compound, symmetry, functional, result
trigonal PbCuO2, P-3m1, ML-DFT-HSE06, ion-clamped dielectric constant 5.52
trigonal AgAlTi2O6, P31m, ML-DFT-r2SCAN, optical dielectric constant calculated with r2SCAN 5.02
monoclinic As3Si2, Cc, ML-r2SCAN and r2SCAN+rVV10, ion-clamped dielectric constant 11.5
monoclinic Be2NbN3, Cc, ML-DFT-r2SCAN, optical dielectric constant calculated with r2SCAN 7.43